Surrogate-model predictions

ML-HSE06 run on low quartz (SiO2), F-on-O substitution next to the Cu interstitial finished: binding energy (positive if they attract) (F_O(+1) + Cu_i(+2) → F_O–Cu_i(+3)) = -1.83 eV
ML-estimated HSE06 run on wurtzite ZnO (P63mc), complex of a vacancy on the O site and interstitial Cu finished: reaction energy gain for v_O(+2) + Cu_i(+1) → v_O–Cu_i(+3) = -0.65 eV
ML-estimated HSE06 run on 4H-SiC (P63mc), extra Ni atom between lattice sites next to S at a site normally held by C (remark: shallow levels aren't counted) finished: transition level above valence band (+1/0) = 2.62 eV
ML-HSE06 run on monoclinic HfO2, vacancy left by a missing Hf atom adjacent to Li occupying one Hf site finished: charge-neutral pair binding energy = 1.35 eV
ML-estimated HSE06 run on wurtzite GaN, single Fe interstitial with one Al atom in place of a host Ga atom as its nearest neighbour (remark: shallow levels aren't counted) finished: transition level above valence band (+2/+1) = 0.9 eV
ML-HSE06 run on zinc-blende ZnSe, indium in place of one zinc atom paired with a Na_i interstitial finished: pair binding energy (In_Zn(+1) + Na_i(+1) + 2 e⁻ → In_Zn–Na_i(0)) = -0.12 eV
ML-predicted HSE06 run on cubic BN, single Si atom replacing B paired with the Cd_B substitutional defect at nearest-neighbour distance (remark: shallow levels aren't counted) finished: ε(+1/0) referenced to the valence band edge = 0.61 eV
ML-r2SCAN run on α-Al2O3, Cr interstitial in the +1 charge state finished: migration barrier = 3.26 eV
ML-estimated r2SCAN run on La2O3 (P-3m1), interstitially diffusing Cd in the +2 charge state, hexagonal finished: diffusion barrier = 0.82 eV
ML-estimated DFT-r2SCAN run on TiO2 (I41/amd), vanadium migration by the interstitial mechanism, anatase, charge +2 finished: migration barrier = 1.06 eV
ML-HSE06 run on bixbyite In2O3, Ca atom occupying an In site beside Al at an In site finished: charge-conserving binding energy for Al_In(+1) + Ca_In(+1) → Al_In–Ca_In(+2) = 0.31 eV
ML-estimated HSE06 run on sinoite (Si2N2O), empty O lattice site and a single Sn atom replacing Si side by side (remark: shallow levels aren't counted) finished: transition level above valence band (+2/0) = 0.97 eV